# Predictions of a model fitted to DFT (not simulated directly)

MgB-terminated MgB₂ (101̄4)/Pt (111) interface / ML-r2SCAN+rVV10 (remark: this method failed a lab check) / separation work: 3.88 J m-2